Surrogate-model predictions

surrogate r2SCAN+rVV10 gives P-31m Ta2N(0001) on P42/mnm MgH2(101) (remark: this method failed a lab check: work of separation) a work of separation of 2.81 J/m².

surrogate r2SCAN+rVV10 predicts that P6̄m2 tungsten mononitride (0001) on Cmcm Pd₃Te₂ (010) has a work of separation of 2.99 J/m².

surrogate r2SCAN+rVV10 gives Pm-3m HoHg(111) on Pm-3m Sc3InN(110) a work of separation of 2.33 J/m².

surrogate r2SCAN+rVV10 predicts that 4H silicon carbide (0001)B on Fm3̄m cesium hexafluorogermanate (111) has a work of separation of 0.78 J/m².

surrogate r2SCAN+rVV10 gives Pm3̄m HoMg (110) on Pm3̄m HfRu (111) a work of separation of 3.46 J/m².

surrogate r2SCAN+rVV10 gives Pm3̄m cobalt aluminide (110) on F4̄3m gallium arsenide (110) (remark: this method failed a lab check: work of separation) a work of separation of 1.93 J/m².

surrogate r2SCAN+rVV10 predicts that Fm3̄m magnesium stannide (110) on Fm3̄m barium telluride (100) has a work of separation of 0.45 J/m².

surrogate r2SCAN+rVV10 gives P6̄m2 molybdenum phosphide (101̄1) on Fd3̄m HfMo₂ (110) a work of separation of 4.53 J/m².

surrogate r2SCAN+rVV10 gives P6₃/mmc erbium (0001) on Im3̄m cesium (110) a work of separation of 0.64 J/m².

surrogate r2SCAN+rVV10 gives I4/m Zr₅Te₄ (110) on Fm3̄m scandium monosulfide (100) a work of separation of 0.98 J/m².

surrogate r2SCAN+rVV10 predicts that P6₃/mmc Ta₂AlC (0001) on Pm3̄m LaPb₃ (100) has a work of separation of 2.81 J/m².

surrogate r2SCAN+rVV10 predicts that Fm3̄m hafnium dodecaboride (100) on Fm3̄m rubidium iodide (100) (remark: this method failed a lab check: work of separation) has a work of separation of 0.65 J/m².

surrogate r2SCAN+rVV10 gives R3̄m bismuth (011̄5) on P6/mmm SrPd₅ (112̄1) a work of separation of 1.9 J/m².

surrogate r2SCAN+rVV10 predicts that Fd3̄m YIr₂ (111) on Fm3̄m ytterbium (111) has a work of separation of 2.83 J/m².

surrogate r2SCAN+rVV10 gives Im3̄m potassium (110) on C2/c bismuth vanadate (111̄) (remark: this method failed a lab check: work of separation) a work of separation of 1.08 J/m².

surrogate r2SCAN+rVV10 gives Pnma CaTiO3(001) on R-3m SrCN2(01-12) a work of separation of 1.21 J/m².

surrogate r2SCAN+rVV10 gives Pm3̄m BaMoO₃ (100) on P4/nmm AgLaOS (001) (remark: this method failed a lab check: work of separation) a work of separation of 1.31 J/m².

surrogate r2SCAN+rVV10 gives Pm3̄m YMg (110) on I4₁/amd scandium vanadate (101) (remark: this method failed a lab check: work of separation) a work of separation of 2.17 J/m².

surrogate r2SCAN+rVV10 predicts that Pm3̄m HoHg (100) on Pbca zinc monoantimonide (100) (remark: this method failed a lab check: work of separation) has a work of separation of 2.17 J/m².

surrogate r2SCAN+rVV10 predicts that Pm3̄m Sc₃InN (111) on Pm3̄m HoTl (111) has a work of separation of 2.36 J/m².

surrogate r2SCAN+rVV10 predicts that Im3̄m lithium (110) on Fm3̄m yttrium phosphide (100) has a work of separation of 1.08 J/m².

surrogate r2SCAN+rVV10 gives P6₃/mmc titanium (101̄1) on R3̄c iridium trifluoride (011̄2) (remark: this method failed a lab check: work of separation) a work of separation of 4.4 J/m².

surrogate r2SCAN+rVV10 predicts that P63/mmc Re(0001) on R-3m RbTbSe2(10-14) (remark: this method failed a lab check: work of separation) has a work of separation of 1.25 J/m².

surrogate r2SCAN+rVV10 predicts that Pnma lanthanum gallate (100) on Pnma lanthanum rhodate (001) has a work of separation of 3.12 J/m².